orthorhombic PbZrO3(001) deposited on cubic Ge(100) | ML-r2SCAN+rVV10 | shortest distance across 1.9 Å
Sr3LuAg2 (No. 26) | ML-r2SCAN | interband ε2 (2 eV) 10
Y2InO2 (No. 71) | ML-r2SCAN | resistivity times mean free path 27 ×10⁻¹⁶ Ω m²
Sr3Ga2As4 (No. 15), temp. 300 K | ML-r2SCAN+rVV10 | lattice thermal conductivity 1.7 W/(m K)
GaNTe4 (P2/m) | ML-r2SCAN+rVV10 | resistivity times mean free path along best axis 29 ×10⁻¹⁶ Ω m²
Y10Al3Ni3BiS24 (P-42m) | ML-r2SCAN and HSE06 | largest longitudinal e 0.8 C/m²
Sr2Pd2Li3 (No. 63) | ML-r2SCAN | rms Fermi velocity 5.3 ×10⁵ m/s
Rb2ZnS2 (No. 72) | ML-r2SCAN+rVV10 | electron density of states mass 0.3 m_e
digallium monoxide (Ga2O) (No. 59) | ML-r2SCAN | resistivity times mean free path 42 ×10⁻¹⁶ Ω m²
LuNi4Tl (No. 216) | ML-r2SCAN | absorption of a small sphere in water (700 to 1350 nm) 4.1 μm²/μm³
UTe2Br4 (No. 2) | ML-r2SCAN+rVV10 | minimum lattice thermal conductivity 0.24 W/(m K)
Sr2Mg2P3 (No. 12), temp. 300 K | ML-r2SCAN+rVV10 | tunnelling percent of conductivity 5
BaZrGe (No. 12) | ML-r2SCAN | mean interband ε2 from 800 to 2500 nm 17
Gd9Sb2AsO9 (No. 12), temp. 300 K | ML-r2SCAN | isochoric heat capacity 1.9 MJ/(m³ K)
Sr2RhTaO6 (Fm-3m) | ML-HSE06 | reflectance below the gap 0.14
Mg6Hg4Te5Se5 (P-4m2), at 300 K | ML-r2SCAN+rVV10 | isochoric heat capacity 1.3 MJ/(m³ K)